Q: What does ML-r2SCAN+U give for MnAu2TeO6 (space group C2)?
A: The m$_{h}$* is 3.4 m_e.

Task: estimate the ML-r2SCAN+U result for NaMnO(AsO$_{4}$) (space group #15).
Answer: m$_{h}$* 2.85 m_e

Q: What does ML-DFT-r2SCAN give for SrCd$_{2}$(PO$_{4}$)$_{2}$ (space group #148)?
A: The m$_{h}$* is 3.21 m_e.

Task: estimate the ML-DFT-r2SCAN result for Y$_{4}$OsF$_{4}$ (space group #15).
Answer: m$_{h}$* 2.32 m_e

Task: estimate the ML-HSE06 with spin-orbit coupling where it matters, averaged at 300 K, over all directions result for Zr$_{3}$TeO$_{8}$ (space group #7) (carriers: holes).
Answer: avg. m$_{h}$* at the HSE06 level 2.78 m_e

Q: What does ML-r2SCAN+rVV10 give for Hg$_{2}$ZnS$_{3}$ (space group #36)?
A: The m$_{h}$* is 0.92 m_e.

Task: estimate the ML-DFT-r2SCAN result for Mg6TeSeO12 (space group P-1).
Answer: m$_{h}$* 7.4 m_e

Q: What does ML-r2SCAN+rVV10 give for Cs$_{2}$Li$_{2}$ZrTe$_{4}$ (space group #21)?
A: The m$_{h}$* is 0.88 m_e.

Task: estimate the ML-r2SCAN+rVV10 result for C$_{5}$H$_{3}$ClCuBS (space group #14).
Answer: m$_{h}$* 4.8 m_e

Q: What does ML-r2SCAN+U give for K2MnW2N7 (space group P21/c)?
A: The m$_{h}$* is 3.05 m_e.

Task: estimate the ML-r2SCAN+rVV10 result for SrH$_{14}$RuC$_{14}$Cl$_{10}$ (space group #1).
Answer: m$_{h}$* 21.7 m_e

Task: estimate the ML-DFT-r2SCAN result for LiBiZnF$_{6}$ (space group #163).
Answer: m$_{h}$* 1.16 m_e

Q: What does ML-DFT-r2SCAN give for Cd$_{15}$SnTe$_{16}$ (space group #217)?
A: The m$_{h}$* is 1.01 m_e.

Q: What does ML-HSE06 with spin-orbit coupling where it matters, averaged at 300 K, over all directions give for Cu$_{2}$HgSiSe$_{2}$S$_{2}$ (space group #7) (carriers: holes)?
A: The avg. m$_{h}$* at the HSE06 level is 0.94 m_e.

Q: What does ML-r2SCAN+rVV10 give for C$_{12}$H$_{9}$FOS$_{2}$ (space group #4)?
A: The m$_{h}$* is 7.6 m_e.

Q: What does ML-r2SCAN+U give for Ba$_{2}$VCuO$_{6}$ (space group #225)?
A: The m$_{h}$* is 1.66 m_e.